Rough figures, taken from calculations and perturbed at random

α-Al2O3, O_i-O_i pair by approximate HSE06 => ε(+1/0) − E_V 1.37 eV